rhombohedral Ca2NiGa3 (space group R-3m, no. 166)
functional: ML-r²SCAN
rms Fermi velocity ⟨v_F²⟩^(1/2): 6.40 ×10⁵ m/s